Estimated by a model fitted to DFT

## 4H-SiC, cadmium–germanium defect pair (Cd_Si–Ge_Si)
surrogate hybrid DFT (HSE06) results
complex binding energy (energy cost of separating the pair) for neutral pair from neutral constituents: -0.05 eV

## baddeleyite-type HfO2, iron–tantalum defect pair (Fe_Hf–Ta_Hf)
ML-predicted hybrid DFT (HSE06) results
complex binding energy (energy cost of separating the pair) for Fe_Hf[-2] + Ta_Hf[0] ⇌ (Fe_Hf-Ta_Hf)[-2]: 0.16 eV